Surrogate-model predictions

In(110)/NbSi₂(101̄0) interface by ML-r2SCAN+rVV10 -> work of separation 2.03 J/m^2
hexagonal Co(0001)/Yb(111) interface by ML-r2SCAN+rVV10 -> work of separation 2.81 J/m^2